Machine-learning estimates, not calculations

* fcc Pd (111) deposited on fcc Ac (110): surrogate r²SCAN+rVV10 work of separation 3.85 J/m²
* Fm-3m Co(111) on F-43m GaSb(100): surrogate r²SCAN+rVV10 (remark: this method failed a lab check: work of separation) work of separation 2.2 J/m²
* film of Ag (111) on α-silicon nitride-structured Si3N4 (10−10): surrogate r²SCAN+rVV10 (remark: this method failed its lab check) work of separation 1.33 J/m²
* rhombohedral Ni3Se2 (11-20) deposited on trigonal Ag2F (01-11): surrogate r²SCAN+rVV10 work of separation 1.88 J/m²